Estimates, from a fitted model

# ML-estimated lattice part of the thermal conductivity [W/(m K)]; ML-estimated volume per atom [Å³ per atom]; ML-estimated shear modulus [gigapascals]; ML-estimated highest phonon frequency [cm⁻¹]
CdPAu5, 0.77, 17.7, 21, 242
Er6CoRh2, 2.1, 23, 17, 184
Ta0.81CoSb0.6As0.4, 3.4, 16.5, 77, 317
Ce2SnSe4, 1.1, 27, 30, 195
CeTl5Sn, 1.0, 28, 14, 124
Cu0.01Bi2Te2.9S0.1 (R-3m), 0.79, 33, 19, 154
KCaSb, 1.6, 37, 14, 204
La0.89Fe3.25Os0.75Sb12.02 (Im-3), 1.4, 23, 60, 255
Sr2Cl6Te11, 0.69, 31, 12, 215
YbCd2As2, 2.4, 24, 31, 183
Co0.9Ni0.1Nb0.85Sb, 3.4, 17.5, 71, 290
CsSN, 1.0, 29, 6.3, 1597
Ge2TeS, 1.2, 24, 15, 276
Ta0.729Au0.081CoSb, 2.6, 17.7, 67, 287
FeTeP2, 11, 17.7, 67, 458
Eu11Cd6As12, 1.0, 27, 30, 188
Bi2SeI, 0.72, 34, 12, 156
TlSr3Te3, 1.4, 36, 19, 140
Yb0.94Ni3.95Pd0.05Sb12.07, 1.7, 23, 43, 235
Al5Ag3Te3Se6, 1.1, 26, 19, 376
BaNa2S2, 2.8, 26, 23, 232
Cu0.92Ag0.08InTe2, 3.2, 30, 19, 181
Na2GeSe3, 0.79, 27, 10, 305
Mn3SnAs7, 2.6, 19.2, 47, 269